Estimated by a model fitted to DFT

Within surrogate r²SCAN+rVV10, a trimolybdenum silicide (110)/polonium(100) stack is found to have a W$_{sep}$ of 2.94 J m-2.
a SrSn$_2$As$_2$(0001)/PtSn(10$\bar{1}$0) stack was studied in surrogate r²SCAN+rVV10, where its W$_{sep}$ equals 0.77 J m-2.
Within surrogate r²SCAN+rVV10, a gallium arsenide (100)/MgMoN$_2$(10$\bar{1}$2) stack is found to have a W$_{sep}$ of 1.44 J m-2.
Within surrogate r²SCAN+rVV10, a magnesium aluminate (110)/InGaAs$_2$(100) [zincblende (110)] stack is found to have a W$_{sep}$ of 1.1 J m-2.
Within surrogate r²SCAN+rVV10, Fddd TiSi2(111) on Fm-3m Ac(100) is found to have a W$_{sep}$ of 2.29 J m-2.
a FeCo(110)/potassium tantalate (110) stack was studied in surrogate r²SCAN+rVV10 (remark: this method failed a lab check: work of separation), where its W$_{sep}$ equals 1.41 J m-2.
Within surrogate r²SCAN+rVV10, a chromium monoboride (010)/lead sesquioxide (10$\bar{1}$) stack (remark: this method failed a lab check: work of separation) is found to have a W$_{sep}$ of 3.65 J m-2.
an YCuS$_2$(100)/Cu$_3$AsS$_4$(110) stack was studied in surrogate r²SCAN+rVV10, where its W$_{sep}$ equals 0.37 J m-2.
a HoMg(110)/Ir$_2$Si(010) stack was studied in surrogate r²SCAN+rVV10, where its W$_{sep}$ equals 3.92 J m-2.
a rhodium silicide (110)/AlB2-type yttrium disilicide (10$\bar{1}$1) stack was studied in surrogate r²SCAN+rVV10, where its W$_{sep}$ equals 1.95 J m-2.
Within surrogate r²SCAN+rVV10, Fd-3m Ge(111) on I41/amd YPO4(100) is found to have a W$_{sep}$ of 0.7 J m-2.
Within surrogate r²SCAN+rVV10, a thorium monoselenide (100)/rhodium(110) stack is found to have a W$_{sep}$ of 3.63 J m-2.
Within surrogate r²SCAN+rVV10, a SrCaGe(001)/scandium(III) sulfide (001) stack is found to have a W$_{sep}$ of 1.06 J m-2.
Within surrogate r²SCAN+rVV10, a barium tungstate (112)/bismuth oxychloride (001) stack is found to have a W$_{sep}$ of 0.44 J m-2.
Within surrogate r²SCAN+rVV10, a diplatinum silicide (100)/Ba$_2$PCl(0001) stack (remark: this method failed a lab check: work of separation) is found to have a W$_{sep}$ of 0.65 J m-2.
Within surrogate r²SCAN+rVV10, Fm-3m Co2MnSi(111) on Pnma Fe3C(010) is found to have a W$_{sep}$ of 4.78 J m-2.
Within surrogate r²SCAN+rVV10, C2/c CaAl4O7(100) on P42/mnm MgF2(101) is found to have a W$_{sep}$ of 0.98 J m-2.
Within surrogate r²SCAN+rVV10, lithium chloride (110) covered by lithium(110) (remark: this method failed a lab check: a work of adhesion's change between two substrates) is found to have a W$_{sep}$ of 0.54 J m-2.
Within surrogate r²SCAN+rVV10, Fm-3m ThN(111) on Fm-3m Al(110) is found to have a W$_{sep}$ of 2.59 J m-2.
a tantalum(100)/ZrNi$_3$(10$\bar{1}$1) stack was studied in surrogate r²SCAN+rVV10, where its W$_{sep}$ equals 5.46 J m-2.
Fm-3m Ag(111) on Pna21 CdP2(010) was studied in surrogate r²SCAN+rVV10 (remark: this method failed a lab check: work of separation), where its W$_{sep}$ equals 1.03 J m-2.
a nickel nitride (0001)/tungsten mononitride (0001) stack was studied in surrogate r²SCAN+rVV10, where its W$_{sep}$ equals 5.84 J m-2.
Within surrogate r²SCAN+rVV10, a MgTe$_2$O$_5$(001)/scandium(III) sulfide (001) stack is found to have a W$_{sep}$ of 0.81 J m-2.
a calcium hydride iodide (001)/antimony trisulfide (100) stack was studied in surrogate r²SCAN+rVV10, where its W$_{sep}$ equals 0.15 J m-2.